Surrogate-model predictions

compound & functional & remark & ideal work of separation [J m-2] \\
\hline
hexagonal Tc(0001) on monoclinic ScNbO$_{4}$(110) & ML-estimated r2SCAN+rVV10 & this method failed a lab check: work of separation & 1.54 \\
V(110) on Si-ended Ti3SiC2(0001) (312 MAX structure) & ML-estimated r2SCAN+rVV10 & this method has passed no lab check, and failed one on pairs that react & 4.97 \\
Pm-3m TiRu(100) on Fm-3m SrS(100) & ML-estimated r2SCAN+rVV10 & this method failed a lab check: work of separation & 1.56 \\
hexagonal Nb$_{3}$Te$_{4}$(10$\bar{1}$0) on cubic ScAs(100) & ML-estimated r2SCAN+rVV10 & - & 0.96 \\
cubic TiRu(110) on monoclinic Lu$_{2}$WO$_{6}$(001) & ML-estimated r2SCAN+rVV10 & this method failed a lab check: work of separation & 2.87 \\
cubic ScPt(110) on cubic K$_{2}$PdCl$_{6}$(111) & ML-estimated r2SCAN+rVV10 & this method failed a lab check: work of separation & 1.82 \\
cubic BaNbO$_{3}$(100) on hexagonal C(0001) & ML-estimated r2SCAN+rVV10 & - & 0.96 \\
rhombohedral PdCoO$_{2}$(01$\bar{1}$5) on hexagonal Hf(0001) & ML-estimated r2SCAN+rVV10 & - & 4.97 \\
hexagonal Hf$_{5}$Al$_{3}$N(0001) on α-Ti$_{3}$SiC$_{2}$(0001) & ML-estimated r2SCAN+rVV10 & - & 4.04 \\
Mo(110)/MnP-type IrSi(011) interface & ML-estimated r2SCAN+rVV10 & this method has passed no lab check, and failed one on pairs that react & 4.19 \\
monoclinic CoGe(110) on cubic LaH$_{2}$(111) & ML-estimated r2SCAN+rVV10 & - & 2.18 \\
hexagonal LaCu$_{2}$(0001) on cubic HfW$_{2}$(100) & ML-estimated r2SCAN+rVV10 & - & 3.97 \\